The numbers that follow are not calculations or measurements: all are machine-learned estimates of what the specified method would give. Some random noise has been added.

The surrogate HSE06 binding energy (positive if they attract) (between neutral defects) for the aluminum–sulfur complex (Al_Si–S_Ge) in zinc-blende Si0.5Ge0.5 (long-range-ordered alloy) is 2.21 eV.
With surrogate HSE06, the binding energy for neutral defects (positive if bound) for the Bᵢ–Bᵢ complex in diamond-cubic Ge (Fd3̄m) is 3.1 eV.
For the complex formed by Mg on a lattice site and an O interstitial defect in diamond-cubic Ge (Fd-3m), surrogate HSE06 gives the binding energy (positive if they attract) (between neutral defects) as 1.14 eV.
Entry for a Re–Br defect pair (ReGe–BrSi) in zincblende SiGe (atomically ordered alloy): surrogate HSE06 association energy (positive = bound) for neutral defects = 1.7 eV.
Turning to the Hf–Cr complex (Hf_Si–Cr_i) in zinc-blende Si0.5Ge0.5 (F-43m, long-range-ordered alloy), the surrogate HSE06 binding energy E_b (> 0 is attractive) for neutral pair from neutral constituents amounts to 1.14 eV.
For a bromine–aluminum defect pair (Br_Ge–Alᵢ) in zincblende Si₀.₅Ge₀.₅ (F4̄3m, No. 216, atomically ordered alloy), the surrogate HSE06 binding energy (positive if they attract) (between neutral defects) is 2.97 eV.
The surrogate HSE06 functional places the total vacancy-dopant binding energy for a complex of one vacancy and one Zn and two C on adjoining lattice sites in diamond cubic Si (remark: all defects neutral) at 2.5 eV.
For the binding energy (positive if they attract) (between neutral defects) of the B_Si-Zrᵢ complex in zinc-blende Si₀.₅Ge₀.₅ (F-43m, No. 216, ordered alloy), surrogate HSE06 yields 2.0 eV.
For a system consisting of a single ruthenium interstitial added to the vacancy-dopant cluster Sn4V in diamond-cubic Ge (Fd-3m), the surrogate HSE06 trapping energy (energy released when the neutral cluster binds one more neutral interstitial) is 2.07 eV.
Evaluating the vacancy-dopant cluster binding energy (amount by which the neutral cluster lies below all its isolated neutral parts) for the vacancy-centred Mg2Be2V cluster in Si-I with surrogate HSE06 gives about 6.0 eV.
Our surrogate HSE06 estimate of the interstitial trapping energy for the defect in diamond-cubic Ge (Fd-3m) made by adding an interstitial silver atom to a complex of one vacancy and one B on adjoining lattice sites (remark: all defects neutral) is about 3.8 eV.
If surrogate HSE06 is used for the nitrogen–ruthenium complex (N_i–Ru_Ge) in zinc-blende Si0.5Ge0.5 (ordered alloy), the resulting binding energy (neutral pair from neutral constituents, positive if bound) is about 0.7 eV.
Based on surrogate HSE06, the pairing energy (positive = bound) for neutral defects for a Co–Sn defect pair (Co<sub>Ge</sub>–Sn<sub>Ge</sub>) in α-germanium is estimated at 0.4 eV.
Density functional theory with surrogate HSE06 puts the binding energy (> 0 is attractive) for neutral defects for Auᵢ–Moᵢ in Ge (germanium) at 1.00 eV.
For the Eb for neutral defects (positive if bound) for a Sn_Ge-Ru_i pair in Ge, the surrogate HSE06 value is 0.19 eV.
